Estimates, from a fitted model

ML-estimated lattice constant c [Å]
Sr2AgAlGe2 (P4/nmm, #129) 9.9
MnHBr (P4/nmm) 7.6
RbAg4As2 (R-3m) 21.1
AlErO3 (R-3c) 12.8
BiOBr0.14I0.86 (P4/nmm, #129) 10.0
CsPrTe4 (P4/nbm) 9.4
Ho1.5Yb0.5SnGe2 (P4/mbm, #127) 6.6
TaSn8 (I4/mmm) 5.8
AlNiMo (P63/mmc, #194) 7.3
C6H4N5Ge2O4 (R-3, #148) 10.6
CrAgSb (P63/mmc, #194) 9.3
Tl0.95Te0.05 (P63/mmc) 7.3
CsMgF3 (P63/mmc, #194) 9.2
V0.55Ti0.45S2 (P-3m1, #164) 6.9
N6H4Br5W2Se4 (R-3) 10.1
Mg2P0.72Ir5In0.6B1.4 (P4/mbm, #127) 3.78
CeCu2Pd0.18Ge1.82 (I4/mmm, #139) 10.7
Ca7Co4Sn13 (P4/m, #83) 5.5
Co3S2 (R32) 7.3
SiRu2 (I4/mcm, #140) 4.66
Pr0.833Er0.147Sb0.81Te1.21 (P4/nmm, #129) 12.5
Nb2Pr0.12S0.88C (P63/mmc) 13.2
GdHg2 (P-3m1, #164) 3.81
NaNiAs (P4/nmm, #129) 7.9